These calculated values have been blurred a little, so none is exact

Formula & Space group & Case & Method & Remark & Result \\
\hline
rhombohedral YOF & R$\bar{3}$m & Zn$_{i}$ diffusion, q=+2 & approximate r2SCAN meta-GGA & - & energy barrier for migration within the (0 0 1) plane 2.51 eV \\
InP & - & migration of the Ga$_{In}$–v$_{In}$ pair, q=-3 & approximate r2SCAN meta-GGA & - & three-dimensional migration energy 2.49 eV \\
2H-WSe$_2$ & - & tantalum–hydrogen defect pair (Ta$_{W}$–H$_{i}$) & approximate HSE06 hybrid DFT & - & complex binding energy (Ta$_{W}^{-1}$ + H$_{i}^{+1}$ ⇌ (Ta$_{W}$-H$_{i}$)$^{0}$, positive if bound) 0.62 eV \\
rutile SnO$_2$ & P4$_2$/mnm & Li$_{i}$ diffusion, q=+1 & approximate r2SCAN meta-GGA & - & migration barrier along [0 0 1] 0.08 eV \\
Ge & Fd-3m & O migration by the interstitial mechanism, diamond-cubic, charge 0 & approximate r2SCAN meta-GGA & At the highest saddle the closed shell isn't the lowest electronic state & three-dimensional migration energy 2.45 eV \\
monoclinic HfO$_2$ & - & tantalum–hydrogen defect pair (Ta$_{Hf}$–H$_{i}$) & approximate HSE06 hybrid DFT & - & (0/−1) CTL above the VBM 5.09 eV \\
rhombohedral LaAlO$_3$ & R$\bar{3}$c & Ca$_{i}$ diffusion, q=+2 & approximate r2SCAN meta-GGA & - & migration barrier along [1 2 $\bar{1}$] 1.39 eV \\
HfZrO$_4$ & Pc & aluminum–gallium defect pair (Al$_{Zr}$–Ga$_{Hf}$), alloy with ordered site occupancy & approximate HSE06 hybrid DFT & the host may rearrange around Al_Zr–Ga_Hf(0) & complex binding energy (Al$_{Zr}^{0}$ + Ga$_{Hf}^{0}$ ⇌ (Al$_{Zr}$-Ga$_{Hf}$)$^{0}$, positive if bound) 1.04 eV \\
TiN & - & vacancy-mediated vanadium diffusion on the titanium sublattice & approximate r2SCAN meta-GGA & - & three-dimensional migration energy 4.54 eV \\
monoclinic Ga$_2$O$_3$ & - & carbon–germanium defect pair (C$_{O}$–Ge$_{Ga}$) & approximate HSE06 hybrid DFT & - & complex binding energy (C$_{O}^{0}$ + Ge$_{Ga}^{+1}$ ⇌ (C$_{O}$-Ge$_{Ga}$)$^{+1}$, positive if bound) 0.5 eV \\
alpha-quartz GeO$_2$ & - & fluorine–yttrium defect pair (F$_{O}$–Y$_{Ge}$) & approximate HSE06 hybrid DFT & - & (+1/0) CTL above the VBM 1.54 eV \\
La2O3 & P-3m1 & N migration by the vacancy mechanism, hexagonal, on O's site, paired with a vacancy of O, charge -1 & approximate r2SCAN meta-GGA & At the highest saddle the closed shell isn't the lowest electronic state & energy barrier for migration within the (0 0 1) plane 1.88 eV \\